Q: What does ML-HSE give for ordered YTe$_{0.25}$Se$_{0.75}$ (P6$_3$/mmc)?
A: The estimated energy gap is 0.0 eV.

Q: What does ML-GW (G0W0@HSE06) give for As$_2$OSe$_2$ (P4/nmm)?
A: The estimated energy gap is 0.5 eV.

Q: What does ML-HSE give for ZnCoCuAl (F-43m)?
A: The estimated energy gap is 0.0 eV.

Task: estimate the ML-GW (G0W0@r2SCAN) result for Si$_{15}$Ge$_2$C$_{19}$ (C2/m).
Answer: estimated energy gap 2.7 eV

Q: What does ML-HSE give for PbTiO$_4$ (P2$_1$/c)?
A: The estimated energy gap is 2.5 eV.

Task: estimate the ML-HSE result for RbLiMo3O10 (Pnma).
Answer: estimated energy gap 4.2 eV

Task: estimate the ML-HSE result for CsCrCu3Pb7Cl24 (Cc).
Answer: estimated energy gap 1.2 eV

Task: estimate the ML-HSE result for GdAsO4 (P4/nbm).
Answer: estimated energy gap 5.7 eV

Q: What does ML-HSE give for CaPd(AsO$_4$)$_2$ (C2/m)?
A: The estimated energy gap is 2.8 eV.

Task: estimate the ML-G0W0 with spin-orbit coupling result for GeMoO$_5$ (P2$_1$/c).
Answer: estimated energy gap 3.4 eV

Q: What does ML-HSE give for KGa$_2$NbO$_6$ (P2$_1$/c)?
A: The estimated energy gap is 5.2 eV.

Task: estimate the ML-HSE06 with spin-orbit coupling result for SiSb$_{14}$Te$_3$Pb$_7$S$_{28}$ (I4/mcm).
Answer: estimated energy gap 0.9 eV

Task: estimate the ML-HSE result for Tl$_3$I$_2$F (Immm).
Answer: estimated energy gap 2.6 eV

Task: estimate the ML-HSE result for K$_3$ScAl$_2$O$_6$ (C2/m).
Answer: estimated energy gap 5.9 eV

Q: What does ML-HSE give for Pb$_3$ZrO$_8$ (C2/c)?
A: The estimated energy gap is 1.8 eV.

Q: What does ML-HSE give for Sr3LaSbTe3 (P4/mmm)?
A: The estimated energy gap is 0.7 eV.

Task: estimate the ML-HSE result for SrCaPoO (P$\bar{4}$2m).
Answer: estimated energy gap 2.4 eV

Task: estimate the ML-HSE result for Ba2CaO3 (C2/m).
Answer: estimated energy gap 3.7 eV

Task: estimate the ML-HSE result for Na$_3$Li$_2$RuO$_6$ (C2/m).
Answer: estimated energy gap 1.0 eV

Task: estimate the ML-HSE result for GeBPO$_5$ (Pmmn).
Answer: estimated energy gap 5.4 eV

Q: What does ML-HSE give for C7H6O2Cr5 (P21)?
A: The estimated energy gap is 1.8 eV.

Q: What does ML-HSE give for Mg$_3$Nb$_2$SeI$_8$O (P$\bar{1}$)?
A: The estimated energy gap is 1.3 eV.

Task: estimate the ML-GW (G0W0@r2SCAN) result for monoclinic NaBrO₄·H₂O (#15).
Answer: estimated energy gap 7.6 eV

Q: What does ML-HSE give for CuZnMnSnSe$_4$ (I$\bar{4}$)?
A: The estimated energy gap is 0.0 eV.

Task: estimate the ML-HSE result for ordered Na$_{0.25}$Li$_{0.75}$V$_2$Br$_6$ (R3c).
Answer: estimated energy gap 0.4 eV

Q: What does ML-HSE give for Na$_2$TeO$_4$ (Pbam)?
A: The estimated energy gap is 3.8 eV.

Task: estimate the ML-DD-r2SCANH with spin-orbit coupling result for Zn$_2$Be$_3$Ge$_5$N$_{10}$ (I$\bar{4}$).
Answer: estimated energy gap 4.6 eV

Task: estimate the ML-HSE result for PdSi$_{64}$ (P$\bar{4}$3m).
Answer: estimated energy gap 0.8 eV

Task: estimate the ML-evGW0 result for Ca$_3$BAsO$_3$ (R$\bar{3}$m).
Answer: estimated energy gap 3.9 eV

Q: What does ML-GW (G0W0@r2SCAN) give for Li5TiP3 (C2/c)?
A: The estimated energy gap is 1.7 eV.

Q: What does ML-HSE give for SrNbF$_7$ (P2$_1$/m)?
A: The estimated energy gap is 6.8 eV.

Q: What does ML-HSE give for La$_{12}$H$_8$Br$_2$N$_2$O$_2$ (P2$_1$/c)?
A: The estimated energy gap is 0.0 eV.